Estimated by a model fitted to DFT

hexagonal ZnO(10-10) on orthorhombic CuSbS2(001)
functional: ML-predicted r2SCAN+rVV10
interfacial work of separation: 0.7 J/m2

tetragonal BaO2(001) on tetragonal ZnCN2(110)
functional: ML-predicted r2SCAN+rVV10
interfacial work of separation: 0.5 J/m2

trigonal Ni2In3(01-11) on tetragonal V3S(110)
functional: ML-predicted r2SCAN+rVV10
interfacial work of separation: 2.6 J/m2

Al3Sc(111) on PtCoO2(11−20) (delafossite structure)
functional: ML-predicted r2SCAN+rVV10
remark: this method has passed no lab check, and failed one on pairs that react
interfacial work of separation: 3.5 J/m2

orthorhombic InS(010) on cubic ZnAl2O4(110)
functional: ML-predicted r2SCAN+rVV10
interfacial work of separation: 1.1 J/m2

hexagonal WC(10-10) on cubic InTe(110)
functional: ML-predicted r2SCAN+rVV10
interfacial work of separation: 1.2 J/m2

tetragonal InBi(102) on orthorhombic Fe3Al2Si4(010)
functional: ML-predicted r2SCAN+rVV10
interfacial work of separation: 1.7 J/m2

cubic TiC(100) on cubic BP(110)
functional: ML-predicted r2SCAN+rVV10
remark: this method failed a lab check: work of separation
interfacial work of separation: 1.8 J/m2

orthorhombic PtSi(011) on trigonal La2O3(0001)
functional: ML-predicted r2SCAN+rVV10
remark: this method failed a lab check: work of separation
interfacial work of separation: 1.7 J/m2

Cmcm Zr3AlN(001) on I4/mmm Pt2Si(100)
functional: ML-predicted r2SCAN+rVV10
interfacial work of separation: 3.6 J/m2

Fm-3m Rh(110) on F-43m GaN(110)
functional: ML-predicted r2SCAN+rVV10
remark: this method failed a lab check: work of separation
interfacial work of separation: 2.7 J/m2

orthorhombic Ni2Si(001) on tetragonal TiAl3(101)
functional: ML-predicted r2SCAN+rVV10
interfacial work of separation: 4.6 J/m2

Ir(111) on TaC(001) (rock salt structure)
functional: ML-predicted r2SCAN+rVV10
remark: this method has passed no lab check, and failed one on pairs that react
interfacial work of separation: 3.6 J/m2

Fm-3m Rb2PtCl6(110) on Fm-3m SrTe(100)
functional: ML-predicted r2SCAN+rVV10
interfacial work of separation: 0.3 J/m2

orthorhombic Ti3B4(001) on cubic CoSi(110)
functional: ML-predicted r2SCAN+rVV10
interfacial work of separation: 3.6 J/m2

MoO2(−101)–Ni(001) interface
functional: ML-predicted r2SCAN+rVV10
remark: this method has passed no lab check, and failed one on pairs that react
interfacial work of separation: 2.2 J/m2

Fm-3m CeO2(110) on I-42d CaGeN2(110)
functional: ML-predicted r2SCAN+rVV10
interfacial work of separation: 1.8 J/m2

Fd-3m LaRu2(110) on Fm-3m GeTe(110)
functional: ML-predicted r2SCAN+rVV10
remark: this method failed a lab check: work of separation
interfacial work of separation: 2.7 J/m2

cubic Ge(100) on cubic KMgF3(110)
functional: ML-predicted r2SCAN+rVV10
interfacial work of separation: 0.6 J/m2

V2C(111)–Rh(111) interface
functional: ML-predicted r2SCAN+rVV10
remark: this method has passed no lab check, and failed one on pairs that react
interfacial work of separation: 4.7 J/m2

R3m GeTe(11-20) on Fm-3m CeO2(111)
functional: ML-predicted r2SCAN+rVV10
interfacial work of separation: 0.7 J/m2

Fm-3m NaI(100) on Fm-3m PbS(100)
functional: ML-predicted r2SCAN+rVV10
interfacial work of separation: 0.2 J/m2

P4/mmm SrNb4O6(001) on Fm-3m PbTe(100)
functional: ML-predicted r2SCAN+rVV10
remark: this method failed a lab check: work of separation
interfacial work of separation: 0.8 J/m2

rhombohedral Sb2Te2Se(0001) on orthorhombic TaVO5(101)
functional: ML-predicted r2SCAN+rVV10
interfacial work of separation: 0.2 J/m2

tetragonal Zr2Si(101) on tetragonal Ba4Sb2O(001)
functional: ML-predicted r2SCAN+rVV10
remark: this method failed a lab check: work of separation
interfacial work of separation: 1.2 J/m2

cubic Pd3Sn(100) on hexagonal MnSb(10-10)
functional: ML-predicted r2SCAN+rVV10
interfacial work of separation: 2.6 J/m2

cubic SrPd2(100) on orthorhombic CaTiO3(010)
functional: ML-predicted r2SCAN+rVV10
remark: this method failed a lab check: work of separation
interfacial work of separation: 1.7 J/m2

hexagonal YB2(10-11) on rhombohedral Bi(01-12)
functional: ML-predicted r2SCAN+rVV10
interfacial work of separation: 1.7 J/m2

cubic Cu3VS4(100) on tetragonal SrTiN2(001)
functional: ML-predicted r2SCAN+rVV10
interfacial work of separation: 1.3 J/m2

Pm-3n Nb3Sn(100) on Fm-3m ZrN(100)
functional: ML-predicted r2SCAN+rVV10
interfacial work of separation: 2.7 J/m2

trigonal Co2AlSi2(01-11) on tetragonal FePt(001)
functional: ML-predicted r2SCAN+rVV10
interfacial work of separation: 4.7 J/m2

P63/mmc PdTe(0001) on P63/mmc GaS(0001)
functional: ML-predicted r2SCAN+rVV10
remark: this method failed a lab check: work of separation
interfacial work of separation: 0.6 J/m2